All results below come from a machine-learned surrogate that estimates what the named method would give; none is a calculation or measurement. Some random noise has been added.

The surrogate r2SCAN number for the segregation energy per atom (most stable interface position minus a position inside the semiconductor) of the B_Si substitutional defect at the plane of contact between amorphous Al2Mg2O5 and Si(001) (remark: an idealized interface; a learned potential made the glass) is about -0.85 eV.
Q: What is the surrogate HSE06 total neutral-cluster binding energy for a vacancy decorated with one Sb and two Be on adjacent substitutional sites in Ge (Fd-3m)? A: 3.0 eV.
The surrogate r2SCAN value of the segregation energy (negative when the best interface site is more stable than a site inside the semiconductor) for an extra Li atom between lattice sites at the interface between SrSi and Ge(001) (remark: an idealized interface) is -0.9 eV.
Note on HfC on SiGe(001) with one vanadium atom in an interstitial position at the interface (remark: an idealized interface): interface segregation energy (lowest-energy interface site minus semiconductor bulk site) with surrogate r2SCAN is about -2.2 eV.
Based on surrogate r2SCAN, the film-substrate work of separation (including relaxation, with the impurity remaining on the surface where it is more stable) for Sb(0001)/LaPO4(010) (monazite structure) with Al at 6.2 atoms per nm² between film and substrate (remark: not checked against measurements) is estimated at 0.0 J/m2.
Surrogate HSE06 | bulk 2H-WS2 containing the Au interstitial and the S monovacancy as nearest neighbours | pair binding energy (energy of the isolated neutral defects minus that of the neutral pair) | about 2.4 eV
The predicted relaxed separation work for the interface between Co(0001) and WO3(001) (monoclinic tungsten trioxide structure) containing 2/3 ML of F (remark: this method failed a lab check: a work of adhesion's change between two substrates), using surrogate r2SCAN+rVV10, is about 0.3 J/m².
Applied to an extra O atom between lattice sites taken up by a vacancy left by a missing Te atom in zinc-blende CdTe, surrogate HSE06 gives the neutral-state binding energy as 3.0 eV.
For Cr(110) on rhombohedral oxyfluoride-type YOF(0001) with 11.1 atoms of Al per square nanometre between them (remark: this method failed a lab check: a work of adhesion's change between two substrates), we find the surrogate r2SCAN+rVV10 work of separation to be about 0.70 J/m2.
The best-site segregation energy (interface minus semiconductor interior) that surrogate r2SCAN assigns to a single Sn atom replacing Si at the interface between Au2Ga and Si(110) (remark: an idealized interface) is -0.54 eV.
Our surrogate r2SCAN estimate of the relaxed adhesion energy (work per area to split the interface, minimized over which surface keeps the impurity) for the W(110)/polar orthorhombic hafnia-type HfO2(210) junction incorporating 4.4e14 Cr atoms per square centimetre (remark: not checked against measurements) is about 1.7 J/m2.
The surrogate HSE06 data give the neutral-state binding energy for an interstitial C atom with an extra Ru atom between lattice sites as its nearest neighbour in Ge as 1.9 eV.
Method: surrogate HSE06; property: neutral complex binding energy; structure: one vanadium atom in place of a host Si atom with one Pt atom in place of a host Si atom as its nearest neighbour in silicon; value: 2.0 eV.
Based on surrogate r2SCAN, the impurity-modified work of separation for an interface holding Cl at a dose of 1.3e15 cm^-2 between Sn(100) and ruthenium diboride-type RuB2(210) (remark: not checked against measurements) is estimated at 0.8 J/m².
The table lists the surrogate HSE06 pair stabilization energy (energy saved by combining two neutral defects into a neutral complex) for a pair of adjacent defects in monolayer MoTe2 comprising H at a site normally held by Mo and an adsorbed H atom as 1.5 eV.
The surrogate r2SCAN result for the dopant segregation energy (positive if the dopant prefers the semiconductor interior to every interface site) of N on the Si sublattice at the interface that Si(001) forms with Pt5Ga3 (relaxed from COD 1523253) (remark: an idealized interface) is about -2.8 eV.
